{"compound": "Pt9 Rh3 Ta4", "space_group": "Pmmn", "method": "ML-r2SCAN", "first moment of the normalized phonon density of states [1/cm]": 131}
{"compound": "C1 N8 Zr7", "space_group": "P-1", "method": "ML-r2SCAN", "first moment of the normalized phonon density of states [1/cm]": 373}
{"compound": "Ir1 Ni1 S6 Te1", "space_group": "P-31c", "method": "ML-r2SCAN+U", "first moment of the normalized phonon density of states [1/cm]": 228}
{"compound": "Rb2LiVCl6", "space_group": "C2/m", "method": "ML-r2SCAN+U", "first moment of the normalized phonon density of states [1/cm]": 148}